Surrogate-model predictions

Calculations on I4/mcm Ba3TiS5(001) on Fd-3m MgAl2O4(100) with surrogate r2SCAN+rVV10 yield an interfacial work of separation of 1.94 J m-2.
With surrogate r2SCAN+rVV10, we obtain for Ti₃AlC(100) [Pm3̄m] covered by AuSn₄(010) [Ccce] an interfacial work of separation of 2.34 J m-2.
With surrogate r2SCAN+rVV10, we obtain for the corundum-type Al₂O₃(112̄0)/Rh(111) interface (remark: this method failed a lab check: a work of adhesion's change between two substrates) an interfacial work of separation of 1.68 J m-2.
With surrogate r2SCAN+rVV10, we obtain for BiI₃(0001) [R3̄] covered by HfN(100) [Fm3̄m] (remark: this method failed a lab check: work of separation) an interfacial work of separation of 0.9 J m-2.
Calculations on HfO₂(001) [P4₂/nmc] covered by PdHg(101) [P4/mmm] with surrogate r2SCAN+rVV10 (remark: this method failed a lab check: work of separation) yield an interfacial work of separation of 0.7 J m-2.
Calculations on RuO₂(101) [P4₂/mnm] covered by LaCu₂(0001) [P6/mmm] with surrogate r2SCAN+rVV10 yield an interfacial work of separation of 3.46 J m-2.
Calculations on ScVO₄(110) [I4₁/amd] covered by SrCaGe(100) [Pnma] with surrogate r2SCAN+rVV10 yield an interfacial work of separation of 0.91 J m-2.
With surrogate r2SCAN+rVV10, we obtain for ZnGeAs₂(110) [I4̄2d] covered by Na(100) [Im3̄m] (remark: this method failed a lab check: work of separation) an interfacial work of separation of 1.27 J m-2.
With surrogate r2SCAN+rVV10, we obtain for V(110) [Im3̄m] covered by NiSi(011) [Pnma] an interfacial work of separation of 4.3 J m-2.
Calculations on ScAlN₂(010) [Pmc2₁] [wurtzite (10-10)] covered by BaBr₂(001) [Pnma] with surrogate r2SCAN+rVV10 yield an interfacial work of separation of 0.97 J m-2.
Calculations on P63/mmc Ti2InN(10-10) on Fm-3m Au(110) with surrogate r2SCAN+rVV10 yield an interfacial work of separation of 2.08 J m-2.
With surrogate r2SCAN+rVV10, we obtain for the Si-terminated Mo₃Si(110)/Ir(111) interface (remark: this method has passed no lab check, and failed one on pairs that react) an interfacial work of separation of 4.87 J m-2.